## Co17Si37W24Zr22 glass
ML-r²SCAN results
remark: a learned potential made the glass
formation energy E_f: -0.32 eV per atom

## ZrPdMn (11-21) surface (P-62m, #189)
ML-r²SCAN results
sulfur adsorption energy calculated with the r²SCAN functional: -3.24 eV